Estimates only: a machine-learned model predicted what each named method would give, and no value below is a calculation or measurement. Some random noise has been added.

Result for a layer of Ni(111) on a substrate of TaN-ended TaN(11-21) (ε-TaN structure) with O at 2.9 atoms per nm² sandwiched between them (remark: this method has passed no lab check, and failed one on pairs that react), ML-r2SCAN+rVV10 level, work of adhesion (energy per area to part the interface into relaxed surfaces, leaving the impurity where the energy is lower): about 2.7 J/m².
ML-r2SCAN predicts the relaxed adhesion energy (work per area to split the interface, minimized over which surface keeps the impurity) for the Pt(111)/rhombohedral oxyfluoride-type YOF(0001) interface with S at 1/4 monolayer coverage (remark: not checked against measurements) to be 0.07 J/m2.
Our ML-r2SCAN+rVV10 estimate of the relaxed adhesion energy (work per area to split the interface, minimized over which surface keeps the impurity) for the TiN(001)/MoSi2(001) (molybdenum disilicide structure) junction incorporating 4.9 atoms/nm² of Cl (remark: this method has passed no lab check, and failed one on pairs that react) is 0.5 J/m2.
ML-r2SCAN+rVV10 | a film of NiAl(110) on B-ended aluminium diboride-type YB2(0001) with 0.38 ML of F at the interface (remark: this method has passed no lab check, and failed one on pairs that react) | work of separation (relaxed, with the impurity staying on whichever surface gives the lower energy) | about 2.2 J/m²
The impurity-modified work of separation obtained with ML-r2SCAN+rVV10 for the Ta(110)/HfO2(001) (baddeleyite structure) boundary decorated with B at an areal density of 13.3 nm^-2 (remark: this method failed a lab check: a work of adhesion's change between two substrates) is 1.8 J/m².
